Approximate values: calculated results with some random noise added.

The approximate HSE06 prediction for the energy relative to the main interface site (in place of Si, in the interior of Si) of sulfur substituted for germanium or silicon at the interface of Ge grown on Si(110) (1.59 × 10¹⁴ atoms per square centimeter) is about 0.42 eV.
The approximate HSE06 binding energy (positive if they attract) (Al_Zn(+1) + v_O(0) → Al_Zn–v_O(+1)) for Al on Zn's site next to a vacancy of O in wurtzite ZnO (P63mc) is -1.55 eV.
The migration barrier (within the (0 0 1) plane) obtained with approximate r2SCAN for indium interstitial migration in SnO (tin monoxide) (P4/nmm, tetragonal, charge state +1) is about 0.63 eV.
When a-Ti0.50(Si,Ge)0.50/Si0.5Ge0.5 contact sample #11 with As_Ge at film site #3 (1 Ti + 3 Ge coordination) is treated with approximate r²SCAN (VASP, unrelaxed, k points: 4), the segregation energy from the bulk is -1.28 eV.
The approximate r²SCAN+rVV10 prediction for the work of separation of β-Ta2N (0001)/tetragonal CuBSe2 (103) (remark: this method failed a lab check: work of separation) is 2.48 J/m².
For germanium interstitial migration in In2O3 (indium oxide) (Ia-3, bixbyite, charge state +2), approximate r2SCAN gives the migration barrier (in all three dimensions) as 1.0 eV.
Modelling Bi substituting for Si at the interface between GaP and the Si(001) substrate (0.84 × 10¹⁴ atoms per square centimeter) with approximate r2SCAN, one finds that the segregation energy (from the interior of Si) is 0.03 eV.
The transition level below conduction band (+2/0) obtained with approximate HSE06 for the antimony-arsenic pair (Sb_Ge–As_Ge) in argutite (germanium dioxide) is about 0.98 eV.
Here the valence offset (film less substrate) for the monoclinic SrBi2O4 (100)/rhombohedral RbNdS2 (10-14) heterojunction (remark: 4f levels left out) is given by approximate r²SCAN+rVV10 with HSE06 band edges as about -0.03 eV.
At the approximate r2SCAN level, the segregation energy (from the interior of Si) for B in place of Ge or Si at the interface of Si0.75Ge0.25 on Si(001) (0.84×10¹⁴ per cm²) (remark: the alloy is an ordered stand-in) is about -0.05 eV.
